# Approximate values from a learned model for real and hypothetical materials (not first-principles results)

CoMnAl2O6 (110) surface (P-1) by ML-r2SCAN+U → VBM depth below vacuum 6.1 eV
RbYSiO4 (P21/m), (001) surface by ML-r2SCAN+U+rVV10 → VBM depth below vacuum 4.0 eV